amorphous Ga15Sb38S47 (at.%); ML-r²SCAN (remark: a learned potential made the glass); static dielectric constant 22.8
zirconium titanium germanide (ZrTi6Ge4) (P63/mmc, no. 194); ML-r²SCAN+rVV10; bulk modulus 138 GPa
largely disordered TiZr/amorphous ZrO2 interface, with 2 interfacial O atoms per nm²; ML-r²SCAN (remark: a learned potential made the glass; this method failed a lab check); effective work function 3.54 eV
amorphous Hf55Al28Zr17 oxide; ML-r²SCAN+rVV10 (remark: a learned potential made the glass); density 7.41 g/cm³